Estimated by a model fitted to DFT

{"formula": "2H-aluminium nitride", "case": "defect pair of a nitrogen self-interstitial and interstitial chlorine", "xc": "estimated hybrid DFT (HSE06)", "remark": "shallow levels aren't counted", "transition level above valence band (+1/0) [eV]": 1.86}
{"formula": "m-zirconium(IV) oxide", "case": "defect pair of a missing oxygen atom and zinc at the zirconium position", "xc": "surrogate hybrid DFT (HSE06)", "binding energy (positive if they attract) (Zn_Zr(-2) + v_O(0) → Zn_Zr–v_O(-2)) [eV]": 0.89}
{"formula": "fcc gold", "case": "diffusion of the Mg_Au-v_Au complex", "xc": "estimated DFT (r2SCAN)", "migration barrier [eV]": 0.56}
{"formula": "bixbyite diindium trioxide", "case": "defect pair of titanium at the indium position and lanthanum at the indium position", "xc": "ML-hybrid DFT (HSE06)", "remark": "shallow levels aren't counted", "transition level above valence band (+2/+1) [eV]": 0.18}
{"formula": "monoclinic gallium sesquioxide", "case": "defect pair of interstitial beryllium and lithium at the gallium position", "xc": "estimated hybrid DFT (HSE06)", "binding energy (positive if they attract) (between neutral defects) [eV]": 8.09}
{"formula": "4H-carborundum", "case": "defect pair of interstitial vanadium and interstitial fluorine", "xc": "ML-predicted hybrid DFT (HSE06)", "remark": "shallow levels aren't counted", "transition level above valence band (+1/0) [eV]": 1.92}
{"formula": "anatase TiO2", "sg": "I41/amd", "case": "Cl on O's site next to Fe on Ti's site", "xc": "ML-estimated hybrid DFT (HSE06)", "remark": "shallow levels aren't counted", "transition level above valence band (+7/+3) [eV]": 0.77}
{"formula": "GeO2", "sg": "P42/mnm", "case": "C migration by the interstitial mechanism, rutile, charge 0", "xc": "surrogate DFT (r2SCAN)", "migration barrier [eV]": 1.62}
{"formula": "AlAs", "sg": "F-43m", "case": "N migration by the vacancy mechanism, zinc-blende, on As's site, paired with a vacancy of As, charge -2", "xc": "ML-predicted DFT (r2SCAN)", "migration barrier [eV]": 2.89}
{"formula": "hexagonal gallium mononitride", "case": "defect pair of interstitial chlorine and molybdenum at the gallium position", "xc": "ML-estimated hybrid DFT (HSE06)", "remark": "shallow levels aren't counted", "transition level above valence band (0/-1) [eV]": 2.98}
{"formula": "β-trisilicon tetranitride", "case": "defect pair of interstitial vanadium and strontium at the silicon position", "xc": "ML-predicted hybrid DFT (HSE06)", "binding energy (positive if they attract) (Sr_Si(-2) + vanadium_i(+2) → Sr_Si–vanadium_i(0)) [eV]": 3.3}
{"formula": "monoclinic hafnium(IV) oxide", "case": "defect pair of niobium at the hafnium position and carbon at the hafnium position", "xc": "ML-hybrid DFT (HSE06)", "remark": "shallow levels aren't counted", "transition level below conduction band (+2/+1) [eV]": 5.14}
{"formula": "garnet Y₃Al₅O₁₂", "case": "Wᵢ diffusion, doubly positive", "xc": "ML-estimated hybrid DFT (HSE06)", "migration barrier [eV]": 1.38}
{"formula": "Y2O3", "sg": "Ia-3", "case": "I migration by the interstitial mechanism, bixbyite, charge +1", "xc": "surrogate DFT (r2SCAN)", "migration barrier [eV]": 1.34}
{"formula": "Cu₂O (red copper oxide)", "sg": "Pn3̄m", "case": "defect pair of cadmium at the copper position and aluminum at the copper position", "xc": "estimated hybrid DFT (HSE06)", "remark": "shallow levels aren't counted", "transition level above valence band (+2/+1) [eV]": 0.77}
{"formula": "wurtzite zinc monoxide", "case": "defect pair of lanthanum at the zinc position and copper at the zinc position", "xc": "ML-predicted hybrid DFT (HSE06)", "remark": "shallow levels aren't counted", "transition level above valence band (+1/0) [eV]": 2.23}
{"formula": "cubic Sc2O3", "sg": "Ia-3", "case": "F on O's site next to I on O's site", "xc": "ML-estimated hybrid DFT (HSE06)", "binding energy (positive if they attract) (F_O(-1) + I_O(-1) → F_O–I_O(-2)) [eV]": 0.96}
{"formula": "diamond cubic elemental silicon", "case": "defect pair of a silicon self-interstitial and palladium on a lattice site", "xc": "ML-estimated hybrid DFT (HSE06)", "remark": "shallow levels aren't counted", "transition level below conduction band (+2/+1) [eV]": 0.99}
{"formula": "alpha-Al2O3", "sg": "R-3c", "case": "Be on Al's site next to Sc on Al's site", "xc": "surrogate hybrid DFT (HSE06)", "remark": "shallow levels aren't counted", "transition level above valence band (0/-1) [eV]": 1.29}
{"formula": "HfZrO4", "sg": "Pc", "case": "B on Zr's site next to Se on O's site, an ordered alloy", "xc": "ML-estimated hybrid DFT (HSE06)", "binding energy (positive if they attract) (between neutral defects) [eV]": 2.58}
{"formula": "2H-tungsten(IV) selenide", "case": "defect pair of tantalum at the tungsten position and copper at the tungsten position", "xc": "surrogate hybrid DFT (HSE06)", "remark": "shallow levels aren't counted", "transition level below conduction band (-1/-2) [eV]": 0.67}
{"formula": "zircon-type hafnium(IV) silicate", "case": "defect pair of sodium at the silicon position and manganese at the silicon position", "xc": "ML-hybrid DFT (HSE06)", "binding energy (positive if they attract) (Mn_Si(-2) + Na_Si(-3) → Mn_Si–Na_Si(-5)) [eV]": -1.79}
{"formula": "CuAu-type InGaAs₂", "case": "defect pair of sulfur at the arsenic position and aluminum at the gallium position, ordered alloy structure", "xc": "estimated hybrid DFT (HSE06)", "binding energy (positive if they attract) (Al_Ga(0) + S_As(+1) → Al_Ga–S_As(+1)) [eV]": 0.07}
{"formula": "Si2N2O", "sg": "Cmc21", "case": "N on O's site next to Y on Si's site", "xc": "estimated hybrid DFT (HSE06)", "remark": "shallow levels aren't counted", "transition level above valence band (0/-1) [eV]": 2.15}